# Learned estimates of DFT results

[ML-HSE06 hybrid DFT] Ca3Al2F12 [#230]: estimated band gap = 9.57 eV
[ML-HSE06 hybrid DFT] FeNb3(VO4)6 [R3]: estimated band gap = 3.44 eV
[ML-HSE06 hybrid DFT] Sc2GeSe4 [P63/mmc]: estimated band gap = 1.26 eV
[ML-HSE06 hybrid DFT] PdSb2O6 [P42/mnm]: estimated band gap = 1.39 eV